At the ML model of a dielectric-dependent hybrid+SOC level, the KNbO3/CaZrO3 heterojunction, pseudomorphic on KTa0.25Nb0.75O3(001) (remark: this method failed a lab check) shows an E_c(second layer) - E_c(first layer) of 2.83 eV.